Estimates for ideal, clean interfaces

Compound; Method; Remark; Work of separation [J/m²]
Im-3m Li(111) on Fm-3m Na2Te(111); ML-predicted r2SCAN+rVV10; this method failed a lab check: work of separation; 0.6
AlB2(10-11) (P6/mmm)/ScAl3(100) (Pm-3m) junction; ML-predicted r2SCAN+rVV10; -; 2.34